crystal; space group; theory; result
MoMgRbCl6; P312; ML-r²SCAN+U+rVV10; hole mass 11 m_e
Sn3GeO6; R3; ML-r2SCAN; hole mass 1.0 m_e
Nd2O2(CN2); P63/mmc; ML-r2SCAN; hole mass 2.9 m_e
BiSiTe3; R-3; ML-r²SCAN+rVV10; hole mass 0.5 m_e
C6H12O4P; P21/c; ML-r²SCAN+rVV10; hole mass 9 m_e
ZnCaBaF6; P-31c; ML-r2SCAN; hole mass 13 m_e
K7O2I2Br; I4/mmm; ML-r²SCAN+rVV10; hole mass 1.9 m_e
C13H13ClO3; Cc; ML-r²SCAN+rVV10; hole mass 11 m_e
Ag2GdRb6FrTe6; R3; ML-r²SCAN+rVV10; hole mass 2.8 m_e
HfMgLi2O4; P2/c; ML-r2SCAN; hole mass 2.4 m_e
LiNaCsSb; P-3m1; ML-r²SCAN+rVV10; hole mass 1.4 m_e
Hg(H2PO2)2; P21/c; ML-r²SCAN+rVV10; hole mass 2.1 m_e
MgCoNpO5; C2/c; ML-r²SCAN+U; hole mass 4 m_e
CdCa2Se3; Pnma; ML-HSE06 with spin-orbit coupling where it matters, averaged at 300 K, over all directions; mean hole mass in HSE06 0.9 mₑ
BaCuMgAlSe4; I-4; ML-r²SCAN+rVV10; hole mass 1.3 m_e
C6H4CdN4O2; C2/c; ML-r²SCAN+rVV10; hole mass 7 m_e